Surrogate-model predictions

{"formula": "tetragonal WSi2(001)/AlB2-type YSi2(10-10)", "xc": "estimated r2SCAN+rVV10", "work of separation [J m-2]": 2.3}
{"formula": "cubic RbBr(100)/tetragonal Y2Ge2O7(001)", "xc": "estimated r2SCAN+rVV10", "work of separation [J m-2]": 0.56}
{"formula": "P63/mmc Lu(10-11) on I4/mcm TiSb2(112)", "xc": "estimated r2SCAN+rVV10", "work of separation [J m-2]": 2.55}
{"formula": "β′-TaRu(101)/hexagonal TaB2(10-12)", "xc": "estimated r2SCAN+rVV10", "work of separation [J m-2]": 4.36}